Machine-learning estimates:

Formula & Functional & Remark & Formation energy per atom (ΔE_f) [eV atom⁻¹] \\
\hline
Te₂₇.₈Sr₈.₃O₆₃.₉ glass & ML-DFT-r2SCAN & a learned potential made the glass & -1.77 \\
Al₁₈.₂Si₁₇.₈Sr₃.₆O₄₈.₃N₁₂.₁ glass & ML-DFT-r2SCAN & a learned potential made the glass & -2.64 \\